# Approximate values from a learned model (not first-principles results)

Calculations on ordered Mg0.5Cd0.5Te [Pmn2_1] with ML-r2SCAN+rVV10 and r2SCAN yield a stiffness matrix element C66 of 9.2 GPa.
With ML-r²SCAN, we obtain for CeTa2TiTe6 [P4/mmm] a current spin polarisation P of -16 %.
Calculations on NiHfO3 [P1] with ML-r2SCAN+U yield a first-order pressure coefficient of the electronic gap of -5 meV/GPa.
Calculations on Cs3IF2 [Imm2] with ML-HSE06 yield a reflectivity below the band gap of 0.0525.